Estimated by a model fitted to DFT

Task: estimate the estimated r²SCAN+rVV10 result for F-43m CdTe(110) on P42/mnm CoF2(100).
Answer: work of interfacial separation 0.47 J m-2